Estimated by a model fitted to DFT

Compound, Theory, Remark, Work of separation W_sep [J/m^2]
Nb2AlC(0001) on BaMoO4(001), surrogate r2SCAN+rVV10, this method failed a lab check: work of separation, 2.06
R-3m KLaTe2(0001) on P42/mnm TiO2(100), surrogate r2SCAN+rVV10, -, 0.25
Nd(0001) on LuIr2(100), surrogate r2SCAN+rVV10, -, 3.43
TiSe(10-10) on Nb3B4(001), surrogate r2SCAN+rVV10, -, 2.35